Calculated results with some random noise added

Compound & System & Functional & Remark & Thermodynamic +2/0 level above the valence band [eV] \\
\hline
polar orthorhombic HfO2 & first-neighbour pair formed by a vacancy on the Hf sublattice and a single Ti atom replacing Hf & approximate HSE06 & Ti_Hf–v_Hf(+2) can rearrange into a lower defect; the host may rearrange around Ti_Hf–v_Hf(+2); the host may rearrange around Ti_Hf–v_Hf(0); Ti_Hf–v_Hf can rearrange into a lower defect & 0.05 \\